Values estimated by a neural network for materials that may not exist

When amorphous lanthanum niobium titanium oxide (Nb/(La+Nb+Ti) = 0.24, Ti/(La+Nb+Ti) = 0.19) is calculated with ML-r2SCAN+rVV10 (remark: a learned potential made the glass), the average number of nearest neighbors per cation is 6.56.